Estimates from a network trained on simulations for known or invented materials (not first-principles results).

| crystal | symmetry | method | G [GPa] |
|---|---|---|---|
| Rb2LuSbIrBr7 | Pm | ML-r2SCAN+rVV10 | 8 |